Machine-learning estimates, not calculations

compound  system  theory  remark  (2+/1+) level relative to the valence band maximum [eV]
monoclinic hafnium oxide  V$_{\mathrm{O}}$-Mo$_{\mathrm{Hf}}$ associate  ML-predicted HSE06  shallow levels aren't counted  3.34